Machine-learning estimates for known or invented materials (not first-principles results).

Task: estimate the ML-HSE06 with spin–orbit coupling result for the In0.5625Al0.0625Ga0.375As/Al0.1875Ga0.8125As heterojunction (substrate: In0.75Al0.25As(001)) (remark: this method failed a lab check).
Answer: valence band offset ΔEv (positive if lower in the second layer) -0.13 eV

Task: estimate the ML-HSE06 with spin–orbit coupling result for the In0.5625Ga0.4375As/Hg0.5Cd0.5S0.6875Se0.3125 heterojunction (substrate: GaAs(001)) (remark: this method failed a lab check).
Answer: valence band offset ΔEv (positive if lower in the second layer) 0.77 eV

Q: What does ML-HSE06 with spin–orbit coupling give for Si0.125Ge0.8125Sn0.0625/In0.9375Ga0.0625P on InP(001) (remark: this method failed a lab check)?
A: The valence band offset ΔEv (positive if lower in the second layer) is 0.98 eV.

Q: What does ML-HSE06 with spin–orbit coupling give for the GaAs0.5P0.5/GaAs heterojunction (substrate: Al0.5Ga0.5As0.25Sb0.75(001)) (remark: this method failed a lab check)?
A: The valence band offset ΔEv (positive if lower in the second layer) is -0.09 eV.

Q: What does ML-HSE06 with spin–orbit coupling give for the Al0.9375Ga0.0625As0.625P0.375/InP heterojunction (substrate: Ge(110)) (remark: this method failed a lab check)?
A: The valence band offset ΔEv (positive if lower in the second layer) is -0.40 eV.

Task: estimate the ML-HSE06 with spin–orbit coupling result for the InAs0.9375Sb0.0625/GaAs0.0625Sb0.9375 heterojunction (substrate: GaSb(001)) (remark: this method failed a lab check).
Answer: valence band offset ΔEv (positive if lower in the second layer) -0.48 eV

Task: estimate the ML-HSE06 with spin–orbit coupling result for In0.75Al0.25As/InSb on InP(001) (remark: this method failed a lab check).
Answer: valence band offset ΔEv (positive if lower in the second layer) -1.22 eV

Task: estimate the ML-HSE06 with spin–orbit coupling result for the Al0.75Ga0.25P/Hg0.25Zn0.75S heterojunction (substrate: Al0.75Ga0.25P(110)) (remark: this method failed a lab check).
Answer: valence band offset ΔEv (positive if lower in the second layer) 0.39 eV

Task: estimate the ML-HSE06 with spin–orbit coupling result for the In0.25Ga0.75P/In0.4375Al0.5625As0.25P0.75 heterojunction (substrate: GaAs(001)) (remark: this method failed a lab check).
Answer: valence band offset ΔEv (positive if lower in the second layer) 0.22 eV

Task: estimate the ML-HSE06 with spin–orbit coupling result for the ZnTe/ZnSe0.0625Te0.9375 heterojunction (substrate: Zn0.125Cd0.875Te(001)) (remark: this method failed a lab check).
Answer: valence band offset ΔEv (positive if lower in the second layer) 0.00 eV

Q: What does ML-HSE06 with spin–orbit coupling give for the AlSb/In0.1875Al0.8125As0.5Sb0.5 heterojunction (substrate: InP(001)) (remark: this method failed a lab check)?
A: The valence band offset ΔEv (positive if lower in the second layer) is 0.36 eV.

Q: What does ML-HSE06 with spin–orbit coupling give for Cd0.0625Mg0.9375Se0.5Te0.5/GaAs0.6875P0.3125 on InP(001) (remark: this method failed a lab check)?
A: The valence band offset ΔEv (positive if lower in the second layer) is -0.89 eV.